Within ML-r2SCAN+rVV10, La3TaO7(001)/ZrN(100) (remark: this method failed a lab check) is found to have a work of separation of 1.60 J/m².
Within ML-r²SCAN, monoclinic Ag6 La3 Sc1 Zn2 Zr2 [P2_1/m] is found to have a plasma frequency of 2.42 eV.